At the ML-r2SCAN+rVV10 level, an InCe2O6(103) slab [I4/mmm, no. 139] shows an E_vac − E_F of 6.13 eV. At the ML-r2SCAN+D4 level, a Nb2CeTe6(20-1) slab [C2/m, no. 12] shows an E_vac − E_F of 4.95 eV.